{"compound": "Cu4Sn3GeAu4Se12", "space_group": "P-1", "method": "ML-DFT (r2SCAN)", "electron polaron binding energy Ep [meV]": 8}
{"compound": "Mg2(O2)F2", "space_group": "C2/m", "method": "ML-DFT (r2SCAN)", "electron polaron binding energy Ep [meV]": 344}
{"compound": "Fe3Cu7W7O32", "space_group": "I4/m", "method": "ML-DFT (r2SCAN)", "electron polaron binding energy Ep [meV]": 153}
{"compound": "Ba9Al2In4N12", "space_group": "P1", "method": "ML-DFT (r2SCAN)", "electron polaron binding energy Ep [meV]": 57}
{"compound": "Ba2ScAlO5", "space_group": "Ima2", "method": "ML-DFT (r2SCAN)", "electron polaron binding energy Ep [meV]": 163}
{"compound": "TlYTe2", "space_group": "R-3m", "method": "ML-DFT (r2SCAN)", "electron polaron binding energy Ep [meV]": 31}
{"compound": "C6H8O6U", "space_group": "P-1", "method": "ML-DFT (r2SCAN)", "electron polaron binding energy Ep [meV]": 291}
{"compound": "Na3Gd3ClO5", "space_group": "P2_12_12_1", "method": "ML-r2SCAN+rVV10 and r2SCAN", "electron polaron binding energy Ep [meV]": 125}
{"compound": "Ag2BeGeCl4", "space_group": "I-4", "method": "ML-DFT (r2SCAN)", "electron polaron binding energy Ep [meV]": 68}
{"compound": "Na2MgF4", "space_group": "P21/c", "method": "ML-DFT (r2SCAN)", "electron polaron binding energy Ep [meV]": 249}
{"compound": "MgHgNi2S4", "space_group": "I-42m", "method": "ML-r2SCAN+rVV10 and r2SCAN", "electron polaron binding energy Ep [meV]": 18}
{"compound": "Sr2BiGaTe5", "space_group": "P4/mmm", "method": "ML-r2SCAN+rVV10 and r2SCAN", "electron polaron binding energy Ep [meV]": 11}
{"compound": "BaTbGaO4", "space_group": "P2_12_12_1", "method": "ML-DFT (r2SCAN)", "electron polaron binding energy Ep [meV]": 131}
{"compound": "YGaFe4O9", "space_group": "P-3c1", "method": "ML-DFT (r2SCAN)", "electron polaron binding energy Ep [meV]": 223}
{"compound": "Ag6MoO6", "space_group": "R-3", "method": "ML-DFT (r2SCAN)", "electron polaron binding energy Ep [meV]": 60}
{"compound": "Sr2ZrSnF12", "space_group": "P21", "method": "ML-DFT (r2SCAN)", "electron polaron binding energy Ep [meV]": 285}